ML estimates for known or invented materials:

With ML-r²SCAN, we obtain for P0.33Ti0.27Ni0.2Mo0.2 amorphous alloy (remark: a learned potential made the glass) a mean coordination of 11.2.